Read every value below as a machine-learned estimate of what the stated method would give, not as a calculation or measurement. Some random noise has been added.

Question: For the complex formed when one B atom in an interstitial position joins a vacancy whose nearest neighbours include three Sn in diamond-cubic germanium (Fd-3m) (remark: all defects neutral), what is the binding energy of the added interstitial in ML-HSE? Answer: about 4.6 eV.
Modelling a complex of substitutional B on the Si site and Co at an interstitial site in zinc blende SiGe (an ordered alloy) with ML-HSE, one finds that the binding energy (positive if they attract) (between neutral defects) is 1.2 eV.
When a vacancy with two Bi and two As on neighbouring lattice sites in diamond-cubic germanium is treated with ML-HSE, the total association energy (energy released when the vacancy and all dopants come together, all species neutral) is 6.3 eV.
The table lists the ML-HSE complex binding energy for neutral defects (positive means attraction) for N on Ge's site next to interstitial Cl in diamond-cubic Ge (Fd-3m) as 2.2 eV.
